* largely disordered Au3Cr/silica stack: ML-DFT-r2SCAN (remark: a learned potential made the glass; this method failed a lab check) effective gate work function φm,eff 4.6 eV
* Ca3Ir/alumina stack: ML-DFT-r2SCAN (remark: a learned potential made the glass; this method failed a lab check) effective gate work function φm,eff 3.3 eV
* RuV/zirconia stack: ML-DFT-r2SCAN (remark: a learned potential made the glass; this method failed a lab check) effective gate work function φm,eff 4.1 eV
* largely disordered La3Mo/hafnium oxide stack, with 2 interfacial O atoms per nm²: ML-DFT-r2SCAN (remark: a learned potential made the glass; this method failed a lab check) effective gate work function φm,eff 3.3 eV
* LaTl on amorphous SiO2: ML-DFT-r2SCAN (remark: a learned potential made the glass; this method failed a lab check) effective gate work function φm,eff 3.2 eV
* Mo3W/alumina stack: ML-DFT-r2SCAN (remark: a learned potential made the glass; this method failed a lab check) effective gate work function φm,eff 4.0 eV
* Tl3Nb/hafnium oxide stack: ML-DFT-r2SCAN (remark: a learned potential made the glass; this method failed a lab check) effective gate work function φm,eff 3.9 eV
* Mn3Ir/zirconia stack: ML-DFT-r2SCAN (remark: a learned potential made the glass; this method failed a lab check) effective gate work function φm,eff 4.4 eV